crystal, space group, case, method, remark, ε(0/+) − Ev [eV]
Ti2In2O7, C2/m, Au atom occupying a Ti lattice site, ML-DD-RSH-CAM, further charges may be stable, 2.6
BaLu2Ag10Pb3S12, P42/nnm, S vacancy, ML-HSE06, further charges may be stable, 0.7
Ag3SbSe2S2, C2, interstitial H, ML-HSE06, further charges may be stable, 1.0
Suzuki-type MgNa6Cl8, -, Ca atom occupying a Cl lattice site, ML-r²SCAN with HSE06 band edges, further charges may be stable, 5.1
ZrAg2Se2S, C2/m, Si atom occupying a Zr lattice site, ML-r²SCAN with HSE06 band edges, further charges may be stable, 0.0
Sn2MgO5, P-1, native O interstitial, ML-r²SCAN with HSE06 band edges, further charges may be stable, 1.1
ordered inverse spinel zinc orthostannate, P4122, F atom occupying an O lattice site, ML-r²SCAN with HSE06 band edges, further charges may be stable, 3.3
Ba2YS3F, P4/nmm, F vacancy, ML-r²SCAN with HSE06 band edges, further charges may be stable, 2.6